Estimates, from a fitted model

Columns: ML-estimated Debye temperature [K]; ML-estimated bulk modulus [gigapascals]; ML-estimated room-temperature thermal conductivity [W m⁻¹ K⁻¹]; ML-estimated enthalpy of formation [eV per atom]
Sc<sub>5</sub>MgAs: 350, 66, 2.58, -0.55
GaZr<sub>3</sub>BN: 470, 161, 15.9, -1.15
La3Ni20As6: 330, 137, 11.9, -0.47
Rh<sub>3</sub>Pb<sub>2</sub>O<sub>2</sub>: 230, 113, 9.2, -0.63
NbLaNaRbS<sub>5</sub>: 220, 28.8, 0.86, -1.63
Ca<sub>3</sub>Ge<sub>12</sub>Ru<sub>4</sub>: 300, 98, 4.48, -0.41
ScZr<sub>2</sub>CsN<sub>4</sub>O<sub>16</sub>: 340, 37.6, 1.79, -1.55
CuSb<sub>2</sub>: 240, 71, 26.1, -0.03
IrAl<sub>5</sub>Fe: 460, 138, 8.1, -0.52
LaNi2P0.9Ge1.1: 370, 122, 18.5, -0.87
NiHoN<sub>2</sub>: 410, 164, 13.4, -0.97
CoGe<sub>4</sub>: 360, 111, 22.7, -0.09
Ta2Nb2.89Si1.11: 330, 201, 13.9, -0.34
AlH<sub>2</sub>C<sub>3</sub>S: 290, 13.1, 4.54, -0.06
In<sub>5</sub>Al: 130, 44.1, 72, -0.02
AgSnSi: 240, 71, 27.6, 0.07
AlCs<sub>6</sub>As<sub>3</sub>: 120, 17.8, 0.434, -0.60
Cu<sub>9</sub>Ga<sub>3</sub>Ho: 330, 125, 34.2, -0.25
OsSm: 200, 119, 18.2, -0.18
NbCa<sub>2</sub>B<sub>2</sub>: 370, 63, 23.9, -0.37
EuCo1.7Fe0.3As2: 260, 53, 6.7, -0.71
CsCSAs (#62): 130, 12.7, 1.15, -0.33
Ir<sub>2</sub>BaAs<sub>2</sub>: 240, 83, 12.5, -0.70
InPd<sub>2</sub>Y<sub>2</sub>: 230, 84, 16.5, -0.88
Rb<sub>2</sub>Na<sub>2</sub>Sb<sub>2</sub>O: 180, 20.7, 0.81, -0.86
Nb<sub>5</sub>Si<sub>4</sub>Ni<sub>4</sub>: 480, 209, 10.4, -0.68
ZnMg<sub>2</sub>As<sub>2</sub>: 330, 55, 2.38, -0.60
IrYb<sub>2</sub>: 160, 72, 11.3, -0.60
GdSi4Ni9: 400, 176, 12.7, -0.57
Zn<sub>0.35</sub>Pt<sub>0.65</sub>Te<sub>2</sub>: 200, 53, 1.78, -0.33
In<sub>2</sub>Ti<sub>2</sub>La: 250, 71, 5.00, -0.38
Ni<sub>0.85</sub>Co<sub>0.15</sub>F<sub>2</sub>: 460, 110, 5.2, -2.27